ML estimates for real and hypothetical materials

Task: estimate the ML model of a dielectric-dependent hybrid+SOC result for a BaSnO₃/BiGaO₃ heterostructure, strained to KTa₀.₂₅Nb₀.₇₅O₃ (001) (remark: this method failed a lab check).
Answer: valence band discontinuity ΔE_v (positive if higher in BaSnO₃) -1.49 eV

Task: estimate the ML model of a dielectric-dependent hybrid+SOC result for a β-Al₁.₂₅In₀.₅Ga₀.₂₅O₃/β-Al₀.₇₅In₀.₅Ga₀.₇₅O₃ heterostructure, strained to β-Al₀.₂₅Ga₁.₇₅O₃ (010) (remark: this method failed a lab check).
Answer: valence band discontinuity ΔE_v (positive if higher in β-Al₁.₂₅In₀.₅Ga₀.₂₅O₃) -0.19 eV

Task: estimate the ML model of a dielectric-dependent hybrid+SOC result for a BaSnO₃/YInO₃ heterostructure, strained to GdScO₃ (001) (remark: this method failed a lab check).
Answer: valence band discontinuity ΔE_v (positive if higher in BaSnO₃) -0.85 eV

Task: estimate the ML model of a dielectric-dependent hybrid+SOC result for a Sr₀.₅Pb₀.₅Sn₀.₇₅Ti₀.₂₅O₃/KTa₀.₇₅Nb₀.₂₅O₃ heterostructure, strained to KTaO₃ (001) (remark: this method failed a lab check).
Answer: valence band discontinuity ΔE_v (positive if higher in Sr₀.₅Pb₀.₅Sn₀.₇₅Ti₀.₂₅O₃) 0.77 eV

Task: estimate the ML model of a dielectric-dependent hybrid+SOC result for a PbZrO₃/NaNbO₃ heterostructure, strained to PbSnO₃ (001) (remark: this method failed a lab check).
Answer: valence band discontinuity ΔE_v (positive if higher in PbZrO₃) 0.60 eV

Task: estimate the ML model of a dielectric-dependent hybrid+SOC result for Ba0.5Pb0.5Hf0.25Ti0.75O3/PbTiO3 on BaSnO3(001) (remark: this method failed a lab check).
Answer: valence band discontinuity ΔE_v (positive if higher in Ba₀.₅Pb₀.₅Hf₀.₂₅Ti₀.₇₅O₃) -0.46 eV

Q: What does an ML model of a dielectric-dependent hybrid+SOC give for a LaScO₃/SrZr₀.₅Ti₀.₅O₃ heterostructure, strained to PbSnO₃ (001) (remark: this method failed a lab check)?
A: The valence band discontinuity ΔE_v (positive if higher in LaScO₃) is 0.10 eV.

Q: What does an ML model of a dielectric-dependent hybrid+SOC give for a β-Al₀.₇₅In₀.₂₅GaO₃/β-Al₀.₂₅In₀.₅Ga₁.₂₅O₃ heterostructure, strained to β-In₂O₃ (010) (remark: this method failed a lab check)?
A: The valence band discontinuity ΔE_v (positive if higher in β-Al₀.₇₅In₀.₂₅GaO₃) is -0.05 eV.

Task: estimate the ML model of a dielectric-dependent hybrid+SOC result for an AgNbO₃/LaScO₃ heterostructure, strained to KTaO₃ (001) (remark: this method failed a lab check).
Answer: valence band discontinuity ΔE_v (positive if higher in AgNbO₃) 0.81 eV

Q: What does an ML model of a dielectric-dependent hybrid+SOC give for a SrSnO₃/SrHfO₃ heterostructure, strained to K₀.₅Na₀.₅NbO₃ (001) (remark: this method failed a lab check)?
A: The valence band discontinuity ΔE_v (positive if higher in SrSnO₃) is -0.29 eV.

Q: What does an ML model of a dielectric-dependent hybrid+SOC give for a LaAlO₃/PbGeO₃ heterostructure, strained to KTa₀.₂₅Nb₀.₇₅O₃ (001) (remark: this method failed a lab check)?
A: The valence band discontinuity ΔE_v (positive if higher in LaAlO₃) is -0.73 eV.

Task: estimate the ML model of a dielectric-dependent hybrid+SOC result for a La₀.₅Bi₀.₅InO₃/CaTiSe₃ heterostructure, strained to KNbO₃ (001) (remark: this method failed a lab check).
Answer: valence band discontinuity ΔE_v (positive if higher in La₀.₅Bi₀.₅InO₃) 0.35 eV

Q: What does an ML model of a dielectric-dependent hybrid+SOC give for a KNbO₃/Ba₀.₅Ca₀.₅Hf₀.₇₅Ge₀.₂₅O₃ heterostructure, strained to Ba₀.₅Ca₀.₅GeO₃ (001) (remark: this method failed a lab check)?
A: The valence band discontinuity ΔE_v (positive if higher in KNbO₃) is 0.18 eV.

Q: What does an ML model of a dielectric-dependent hybrid+SOC give for a Ba₀.₅Pb₀.₅HfO₃/KNbO₃ heterostructure, strained to SrHf₀.₅Ti₀.₅O₃ (001) (remark: this method failed a lab check)?
A: The valence band discontinuity ΔE_v (positive if higher in Ba₀.₅Pb₀.₅HfO₃) is 0.51 eV.

Q: What does an ML model of a dielectric-dependent hybrid+SOC give for a SrSn₀.₅Ge₀.₅O₃/K₀.₅Ag₀.₅Ta₀.₂₅Nb₀.₇₅O₃ heterostructure, strained to Ba₀.₅Sr₀.₅HfO₃ (001) (remark: this method failed a lab check)?
A: The valence band discontinuity ΔE_v (positive if higher in SrSn₀.₅Ge₀.₅O₃) is -0.44 eV.

Task: estimate the ML model of a dielectric-dependent hybrid+SOC result for SrSnO3/CaSnO3 on NdGaO3(001) (remark: this method failed a lab check).
Answer: valence band discontinuity ΔE_v (positive if higher in SrSnO₃) 0.05 eV

Task: estimate the ML model of a dielectric-dependent hybrid+SOC result for a β-(Al₀.₇₅Ga₀.₂₅)₂O₃/β-Al₂O₃ heterostructure, strained to β-Al₁.₂₅Ga₀.₇₅O₃ (−201) (remark: this method failed a lab check).
Answer: valence band discontinuity ΔE_v (positive if higher in β-Al₁.₅Ga₀.₅O₃) 0.08 eV

Q: What does an ML model of a dielectric-dependent hybrid+SOC give for a β-(Al₀.₁₂₅Ga₀.₈₇₅)₂O₃/β-Ga₂O₃ heterostructure, strained to β-Al₀.₅In₀.₅GaO₃ (−201) (remark: this method failed a lab check)?
A: The valence band discontinuity ΔE_v (positive if higher in β-Al₀.₂₅Ga₁.₇₅O₃) is 0.00 eV.

Task: estimate the ML model of a dielectric-dependent hybrid+SOC result for a LaScO₃/BiAlO₃ heterostructure, strained to KTaO₃ (001) (remark: this method failed a lab check).
Answer: valence band discontinuity ΔE_v (positive if higher in LaScO₃) -0.61 eV

Task: estimate the ML model of a dielectric-dependent hybrid+SOC result for a BiGaO₃/Sr₀.₅Pb₀.₅TiO₃ heterostructure, strained to BaTiO₃ (001) (remark: this method failed a lab check).
Answer: valence band discontinuity ΔE_v (positive if higher in BiGaO₃) -0.11 eV

Task: estimate the ML model of a dielectric-dependent hybrid+SOC result for a β-Al₁.₅In₀.₂₅Ga₀.₂₅O₃/β-AlIn₀.₅Ga₀.₅O₃ heterostructure, strained to β-Al₁.₂₅Ga₀.₇₅O₃ (010) (remark: this method failed a lab check).
Answer: valence band discontinuity ΔE_v (positive if higher in β-Al₁.₅In₀.₂₅Ga₀.₂₅O₃) -0.21 eV

Q: What does an ML model of a dielectric-dependent hybrid+SOC give for a PbHfO₃/SrSnO₃ heterostructure, strained to SrZr₀.₅Hf₀.₅O₃ (001) (remark: this method failed a lab check)?
A: The valence band discontinuity ΔE_v (positive if higher in PbHfO₃) is 1.35 eV.

Q: What does an ML model of a dielectric-dependent hybrid+SOC give for a PbSn₀.₇₅Ti₀.₂₅O₃/Sr₀.₅Ca₀.₅Zr₀.₇₅Ti₀.₂₅O₃ heterostructure, strained to NdScO₃ (001) (remark: this method failed a lab check)?
A: The valence band discontinuity ΔE_v (positive if higher in PbSn₀.₇₅Ti₀.₂₅O₃) is 0.96 eV.

Task: estimate the ML model of a dielectric-dependent hybrid+SOC result for a PbZrO₃/PbZr₀.₅Ti₀.₅O₃ heterostructure, strained to PbSn₀.₅Ti₀.₅O₃ (001) (remark: this method failed a lab check).
Answer: valence band discontinuity ΔE_v (positive if higher in PbZrO₃) -0.02 eV